Surrogate-model predictions

| crystal | space group | case | functional | migration barrier [eV] |
|---|---|---|---|---|
| BN | F-43m | I migration by the interstitial mechanism, zinc-blende, charge +1 | ML-r2SCAN | 2.72 |
| ZrO2 | - | Ge in interstitial configuration, q = 0, tetragonal | ML-estimated HSE06 | 1.25 |